A fitted model's guesses for possibly hypothetical materials:

When a neutral Te vacancy in GaGeTe (R-3m) (Te-rich) is calculated with ML-r2SCAN, the E_form is 2.69 eV.

We ran ML-r2SCAN on a stack with a mixed oxide of holmium (75%) and yttrium (25%) between amorphous SiO2 and amorphous HfO2 (remark: a learned potential made the glass; this method failed a lab check; the HfO2 is largely crystalline) and found that its Vth shift is -0.352 V.

When the (211) surface of Ca2Pt3Ga4Ge (P-4m2) is calculated with ML-r2SCAN, the workfunction is 3.92 eV.

When ScSbSe3 (Fdd2) is calculated with ML-r2SCAN+rVV10, the CBM effective mass is 0.63 m_e.

When a vacant O site in molybdic anhydride (MoO3) (Pbcn) is calculated with ML-r2SCAN with HSE06 band edges (remark: further charges may be stable), the charge-state transition level (+/0) referenced to the VBM is 2.86 eV.

We ran ML-HSE06 + SOC on the MgSe0.8125S0.1875–Ga0.8125Al0.1875As heterointerface on InP(001) (remark: this method failed a lab check) and found that its conduction band offset ΔEc (positive if lower in the first layer) is -0.58 eV.

We ran ML-r2SCAN on the (100) surface of Ho2Pu2Ga3SnIr3 (I-4m2) and found that its workfunction is 3.64 eV.

We ran ML-HSE06 on the (10-11) surface of Ho6ReO12 (R-3) (from the bulk band edges) (remark: 4f levels left out) and found that its ionization potential (IP) is 5.40 eV.

We ran ML-r2SCAN on Ag2RuNbO6(011) surface (P2_1/c) and found that its ionization potential (IP) is 5.54 eV.

We ran ML-r2SCAN on MgMn6P8Rh6Au (P4mm) and found that its estimated electronic band gap is 0.00 eV.

We ran ML-r2SCAN+rVV10 on a-Ge–Si–Te (12 at.% Ge, 49 at.% Si and 39 at.% Te) (remark: a learned potential made the glass) and found that its tensile modulus is 40.6 GPa.

When a bilayer of Ca2CuO2I2 is calculated with ML-r2SCAN+rVV10 (remark: this method failed a lab check), the work of adhesion (Wad) is 0.254 J/m².

We ran ML-r2SCAN+rVV10 with HSE06 band edges on Sb(0001) on LaScO3(010) (orthorhombic perovskite structure) and found that its electron barrier height is 2.94 eV.

When ordered Ga0.5Al0.5Ge0.5Si0.5As (P6_3mc) is calculated with ML-r2SCAN+rVV10, the bulk modulus B0 is 79 GPa.

When cubic strontium zirconate (100) with a hexagonal LaCu2(10-11) overlayer is calculated with ML-r2SCAN+rVV10 with HSE06 band edges (remark: this method failed a lab check), the electron barrier height is 0.76 eV.

When a substitutional vanadium impurity at the Ga site in ordered In0.25Ga0.75As (P-43m) is calculated with ML-HSE06 (remark: further charges may be stable), the charge-state transition level (+/0) referenced to the VBM is 0.01 eV.